Machine-learning estimates, not calculations

ML-estimated r2SCAN+rVV10 predicts that RuO₂(100) (P4₂/mnm) deposited on Al(110) (Fm-3m) has an ideal work of separation of 5.46 J m⁻².
ML-estimated r2SCAN+rVV10 gives W₂C(010) (Pbcn) deposited on Ge(111) (Fd-3m) (remark: this method failed a lab check: work of separation) an ideal work of separation of 2.95 J m⁻².
ML-estimated r2SCAN+rVV10 gives NdMg₂(111) (Fd-3m) deposited on TiRu(100) (Pm-3m) an ideal work of separation of 3.66 J m⁻².
ML-estimated r2SCAN+rVV10 predicts that Pa(101) (I4/mmm) deposited on HfO₂(10-1) (P2₁/c) (remark: this method failed a lab check: work of separation) has an ideal work of separation of 2.45 J m⁻².
ML-estimated r2SCAN+rVV10 predicts that Co₂FeAl(100) (Fm-3m) deposited on Zr₃O(10-11) (R-3c) has an ideal work of separation of 4.17 J m⁻².
ML-estimated r2SCAN+rVV10 gives Zr₃Te(110) (I-4) deposited on TlBr(110) (Pm-3m) (remark: this method failed a lab check: work of separation) an ideal work of separation of 1.67 J m⁻².
ML-estimated r2SCAN+rVV10 predicts that Hf₅Ge₃(10-10) (P6₃/mcm) deposited on MgPd(110) (Pm-3m) has an ideal work of separation of 3.23 J m⁻².
ML-estimated r2SCAN+rVV10 predicts that CuTe(001) (Pmmn) deposited on Si(111) (Fd-3m) (remark: this method failed a lab check: work of separation) has an ideal work of separation of 1.03 J m⁻².
ML-estimated r2SCAN+rVV10 gives C2/m CuAl(001) on I4/mmm HfH2(112) an ideal work of separation of 2.47 J m⁻².
ML-estimated r2SCAN+rVV10 predicts that MnP-structured PtSi(210) covered by Pb(001) (remark: this method has passed no lab check, and failed one on pairs that react) has an ideal work of separation of 1.37 J m⁻².
ML-estimated r2SCAN+rVV10 predicts that RuO₂(110) (P4₂/mnm) deposited on W(100) (Im-3m) has an ideal work of separation of 5.31 J m⁻².
ML-estimated r2SCAN+rVV10 gives ErSb(100) (Fm-3m) deposited on TiN(100) (Fm-3m) an ideal work of separation of 1.18 J m⁻².
ML-estimated r2SCAN+rVV10 predicts that Cm InGa3N4(010) [wurtzite (11-20)] on P4/nmm BiOBr(001) has an ideal work of separation of 0.56 J m⁻².
ML-estimated r2SCAN+rVV10 predicts that HfSiS(001) (P4/nmm) deposited on PdGa(111) (P2₁3) has an ideal work of separation of 1.13 J m⁻².
ML-estimated r2SCAN+rVV10 predicts that Mo₂C(101) (Pbcn) deposited on Co₂MnGa(111) (Fm-3m) has an ideal work of separation of 4.83 J m⁻².
ML-estimated r2SCAN+rVV10 gives P63/m Nb3Se4(11-20) on Fm-3m Pb(100) an ideal work of separation of 0.72 J m⁻².
ML-estimated r2SCAN+rVV10 predicts that I4/mcm Ta2Si(112) on Im-3m Ta(110) has an ideal work of separation of 4.69 J m⁻².
ML-estimated r2SCAN+rVV10 gives YPt₂(100) (Fd-3m) deposited on SrH₂(100) (Pnma) (remark: this method failed a lab check: work of separation) an ideal work of separation of 1.77 J m⁻².
ML-estimated r2SCAN+rVV10 predicts that HfTe₃(001) (P2₁/m) deposited on MgAg(111) (Pm-3m) has an ideal work of separation of 1.03 J m⁻².
ML-estimated r2SCAN+rVV10 predicts that Ba₃SnO(110) (Pm-3m) deposited on PdCu₃(110) (Pm-3m) has an ideal work of separation of 1.55 J m⁻².
ML-estimated r2SCAN+rVV10 gives AuZn(111) (Pm-3m) deposited on Cd(0001) (P6₃/mmc) an ideal work of separation of 1.58 J m⁻².
ML-estimated r2SCAN+rVV10 gives rutile-structured ZnF₂(100) covered by Pt(111) (remark: this method has passed no lab check, and failed one on pairs that react) an ideal work of separation of 0.5 J m⁻².
ML-estimated r2SCAN+rVV10 gives YGe₃(001) (Cmcm) deposited on YSi₂(11-20) (P6/mmm) an ideal work of separation of 1.7 J m⁻².
ML-estimated r2SCAN+rVV10 gives Ni₃Ge(100) (Pm-3m) deposited on TiB(001) (Pnma) an ideal work of separation of 5.36 J m⁻².